Rough figures, taken from calculations and perturbed at random.

With the approximate r2SCAN functional, the free energy of segregation to grain boundaries for B solute in Ti at 800 K works out to -0.2 eV.
Q: What is the approximate r2SCAN free energy of segregation to grain boundaries for Pt solute in Ag at 450 K? A: about -0.15 eV.
The short answer is that the approximate r2SCAN free energy of segregation to grain boundaries for W solute in Ni at 700 K is about -0.06 eV.
Going by approximate r2SCAN, the free energy of segregation to grain boundaries for Zr solute in Ag at 700 K should be 0.12 eV.
The approximate r2SCAN prediction for the free energy of segregation to grain boundaries of Cr solute in Ru at 450 K is about -0.09 eV.
The approximate r2SCAN value of the free energy of segregation to grain boundaries for Se in Pt at 750 K is about -0.70 eV.
The approximate r2SCAN number for the free energy of segregation to grain boundaries of Tc in Ag at 550 K is about -0.2 eV.
For reference, the approximate r2SCAN free energy of segregation to grain boundaries for the Sr impurity in HCP Co at T = 800 K is about -2.05 eV.
For the free energy of segregation to grain boundaries for Ca solute in Ag at 400 K, the approximate r2SCAN value is -0.45 eV.
Approximate r2SCAN predicts the free energy of segregation to grain boundaries for the Si impurity in HCP Co at T = 850 K to be -0.3 eV.
In the approximate r2SCAN description of Os solute in Ta at 700 K, the free energy of segregation to grain boundaries is -0.24 eV.
Approximate r2SCAN predicts the free energy of segregation to grain boundaries for Rh solute in Pd at 900 K to be about -0.13 eV.
